Estimates for ideal, clean interfaces

1. Ce(001) on HfO2(100) (polar orthorhombic hafnia structure): ML-estimated r²SCAN+rVV10 (remark: this method failed a lab check: a work of adhesion's change between two substrates) work of separation 1.92 J/m²
2. CuInS2(103) (I-42d) covered by TaN(11-20) (P-6m2): ML-estimated r²SCAN+rVV10 (remark: this method failed a lab check: work of separation) work of separation 2.71 J/m²
3. Pnma SrRuO3(100) on P42/mnm MgF2(101): ML-estimated r²SCAN+rVV10 (remark: this method failed a lab check: work of separation) work of separation 0.73 J/m²
4. InBi(001) (P4/nmm) covered by K(100) (Im-3m): ML-estimated r²SCAN+rVV10 work of separation 0.99 J/m²